Properties predicted by machine learning for real and hypothetical materials (not calculations).

Within ML-r2SCAN+rVV10, C6H15BrN2O4(011) surface (P2_1) is found to have an ionization potential (IP) of 6.07 eV.

The (110) facet of magnesium silicon arsenide (MgSiAs2) (P-42c) was studied in ML-r²SCAN, where its ionization potential (IP) equals 5.32 eV.

Within ML-r²SCAN, the (001) surface of Zr3CO8 (P-1) is found to have an ionization potential (IP) of 7.68 eV.

Within ML-r²SCAN, chalcopyrite silver indium telluride(110) surface is found to have an ionization potential (IP) of 5.36 eV.

Within ML-r²SCAN, Y6IrO12(0001) surface (R-3) is found to have an ionization potential (IP) of 5.81 eV.

Within ML-r2SCAN+rVV10, the (0001) surface of Er3Ce3Mo2Se10S3 (P312) (remark: 4f levels left out) is found to have an ionization potential (IP) of 5.53 eV.

Within ML-r2SCAN+rVV10, the (010) surface of In5As3S3 (Pmc21) is found to have an ionization potential (IP) of 5.84 eV.

Within ML-r2SCAN+rVV10, SrTl2Te4(100) surface (Pnma) is found to have an ionization potential (IP) of 4.69 eV.